Values estimated by a neural network for real and hypothetical materials (not simulated directly):

We ran ML-r2SCAN on Al₃Pt in contact with a-ZrO₂ (remark: a learned potential made the glass) and found that its unrelaxed interfacial separation energy per unit area is 2.24 J/m2.
We ran ML-r2SCAN on AuRu in contact with a-HfO₂ (remark: a learned potential made the glass) and found that its unrelaxed interfacial separation energy per unit area is 0.65 J/m2.
We ran ML-r2SCAN on crystalline NbTaC₂ in contact with a-Al₂O₃ (remark: a learned potential made the glass) and found that its unrelaxed interfacial separation energy per unit area is 1.34 J/m2.
When crystalline SiTiC₂ in contact with a-HfO₂ is calculated with ML-r2SCAN (remark: a learned potential made the glass), the unrelaxed interfacial separation energy per unit area is 2.50 J/m2.